Neural-network predictions for materials that may not exist.

When K4CdBi2 in C2221 is calculated with ML-r²SCAN+rVV10 (remark: without LO-TO splitting), the top zone-centre optical mode is 192 1/cm.

When ZrTeS₄ (2L) is calculated with ML-r²SCAN+rVV10 (remark: this method failed a lab check), the work of separation W_sep is 0.254 J m⁻².

When LiZr2Ag2Al in P4/mmm is calculated with ML-r2SCAN meta-GGA, the bulk modulus is 88 GPa.

We ran ML-r²SCAN+rVV10 on amorphous Ta44Ti43Bi13 oxide (remark: a learned potential made the glass) and found that its mass density ρm is 6.53 g cm⁻³.

We ran ML-r2SCAN meta-GGA on ordered SrNb₃Te₁.₅S₄.₅ in Cmmm, #65 and found that its plasma frequency is 1.84 eV.

When a LaY₀.₂₅Lu₀.₇₅O₃/Pb₀.₅Sr₀.₅ZrO₃ heterostructure, strained to BaSn₀.₅Ti₀.₅O₃ (001) is calculated with an ML model of a dielectric-dependent hybrid with spin–orbit coupling (remark: this method failed a lab check), the valence band discontinuity ΔEv (positive if higher in LaLu₀.₇₅Y₀.₂₅O₃) is -0.39 eV.

We ran ML-r²SCAN with HSE06's shift on a-In–Ge–Se (5 at.% In, 35 at.% Ge and 60 at.% Se) (remark: a learned potential made the glass; this method failed a lab check) and found that its predicted optical gap E_opt from Tauc extrapolation is 1.32 eV.

We ran ML-HSE06 hybrid DFT on the (111) surface of La3ScO6 in Ia-3 (from the bulk band edges) and found that its E_vac − E_VBM is 5.73 eV.

When C12H12IN3O in P-1 is calculated with ML-HSE06 hybrid DFT, the predicted electronic band gap is 3.39 eV.

When the potassium zirconium arsenide K₂ZrAs₂ in P4̄m2, #115 is calculated with ML-HSE06 hybrid DFT, the predicted electronic band gap is 1.12 eV.

When a-Al₀.₄₅Y₀.₃₁Si₀.₂Ti₀.₀₄Ox is calculated with ML-r2SCAN meta-GGA (remark: a learned potential made the glass), the formation energy per atom is -3.32 eV per atom.

When Sc₂₁Al₃Ge₈Te₄S₁₂ in P4/mmm, #123 is calculated with ML-r2SCAN meta-GGA, the plasma frequency is 2.62 eV.

When a-Si-Ta-O-N (cation ratio Si:Ta = 56:44, N/(N+O) = 0.4) is calculated with ML-r2SCAN meta-GGA (remark: a learned potential made the glass), the predicted energy gap including band tails is 2.37 eV.

When Ce2SeO2F2 in R-3m is calculated with ML-r²SCAN+rVV10, the ΔHf is -3.54 eV per atom.

We ran ML-r2SCAN meta-GGA on the lanthanum copper silicide La₄CuSi₃ in Pmm2, #25 and found that its G is 30.9 GPa.

When RbAu (110) on SiGe (110) is calculated with ML-r²SCAN+rVV10 with HSE06 band edges, the valence band discontinuity ΔEv (positive if higher in RbAu) is -0.40 eV.

We ran ML-r²SCAN+rVV10 with HSE06 band edges on single-layer GeS on a Sn (101) electrode (remark: this method failed a lab check) and found that its n-type Schottky barrier height is 1.02 eV.

When the (100) facet of B₂MoIr₄ in P4/mmm, #123 is calculated with ML-r2SCAN meta-GGA, the E_surf is 2.53 J m⁻².

When the (110) facet of intermetallic SnCr₂ in Fd3̄m, #227 is calculated with ML-RPBE, the Ead of O using RPBE is -1.07 eV.

When the molybdenum chromium carbide MoCr₂₂C₆ in F4̄3m, #216 is calculated with ML-r2SCAN meta-GGA, the bulk modulus is 177 GPa.

We ran ML-HSE06 hybrid DFT on the neodymium yttrium indium oxide Nd₂YIn₃O₉ in P1, #1 and found that its electronic contribution to the dielectric constant is 4.11.

When a neutral Sc vacancy in NaSr2Sc7S12 in Cmcm (Sc-rich) is calculated with ML-r2SCAN meta-GGA, the ΔEf is 2.41 eV.

When intermetallic SrNbSn₂ in Pmc2₁, #26 is calculated with ML-r2SCAN meta-GGA, the predicted electronic band gap is 0.00 eV.

We ran ML-r2SCAN meta-GGA on the (111) facet of intermetallic VZn₂Al in P4/mmm, #123 and found that its r²SCAN ΔE_ads(H) is -0.76 eV.